Approximate values from a learned model for possibly hypothetical materials.

## trigonal Eu2CdH6 (No. 164)
ML-r2SCAN shifted to the HSE06 gap results
c-axis refractive index at 589 nm: 3.2

## orthorhombic C8H6N2O4 (No. 20)
ML-r2SCAN+rVV10 shifted to the HSE06 gap results
c-axis refractive index at 589 nm: 1.9

## NaSn2F9 (P-3c1)
ML-r2SCAN shifted to the HSE06 gap results
c-axis refractive index at 589 nm: 1.4

## orthorhombic Dy4GaSbS9 (No. 41)
ML-r2SCAN shifted to the HSE06 gap results
c-axis refractive index at 589 nm: 2.8

## orthorhombic FeSi10As6 (No. 44)
ML-r2SCAN shifted to the HSE06 gap results
c-axis refractive index at 589 nm: 4.2

## Ag2PbBr8 (Pm)
ML-r2SCAN+U shifted to the HSE06 gap results
c-axis refractive index at 589 nm: 2.6

## rhombohedral MgCa2MoO6 (No. 146)
ML-r2SCAN shifted to the HSE06 gap results
c-axis refractive index at 589 nm: 2.2

## YAgSnSe3 (Cmcm)
ML-r2SCAN shifted to the HSE06 gap results
c-axis refractive index at 589 nm: 4.0

## triclinic Ac2Y2TeWO12 (No. 2)
ML-r2SCAN shifted to the HSE06 gap results
c-axis refractive index at 589 nm: 2.0

## rhombohedral K22Cd3Cu2Bi6As4 (No. 166)
ML-r2SCAN shifted to the HSE06 gap + SOC results
c-axis refractive index at 589 nm: 3.7

## triclinic Sr2CaHf2HgGe2O12 (No. 2)
ML-r2SCAN shifted to the HSE06 gap results
c-axis refractive index at 589 nm: 2.0

## tetragonal C24H28LiN8O4Sm (No. 82)
ML-r2SCAN+rVV10 shifted to the HSE06 gap results
c-axis refractive index at 589 nm: 1.7

## rhombohedral Sr5Th2As6 (No. 146)
ML-r2SCAN+rVV10 shifted to the HSE06 gap results
c-axis refractive index at 589 nm: 3.9

## orthorhombic CdIn2GeP4 (No. 31)
ML-r2SCAN+rVV10 shifted to the HSE06 gap results
c-axis refractive index at 589 nm: 3.5

## LaBiV2O8 (I-4m2)
ML-r2SCAN shifted to the HSE06 gap + SOC results
c-axis refractive index at 589 nm: 2.4

## La3Nb2BiS3O9 (P21)
ML-r2SCAN shifted to the HSE06 gap results
c-axis refractive index at 589 nm: 2.5